Estimates, from a fitted model

Columns: ML-estimated specific resistance [μΩ cm]; ML-estimated thermal conductivity k [W/(m K)]
Cr0.02Mo0.98: 5.7, 144
MnO0.7B1.3 (P6/mmm): 105, 14.9
SrTaSe3: 213, 3.25
ZrTaSb3: 100, 7.7
LuPtSn: 45.0, 18.8
TaSb1.94N0.06: 66, 7.3
SnRh2C: 54, 17.9
LaPt3O4: 76, 5.7
Be0.8V0.2: 24.9, 52
CH2Ni2Tm: 38.0, 21.9
Sn6Se2O: 100, 2.62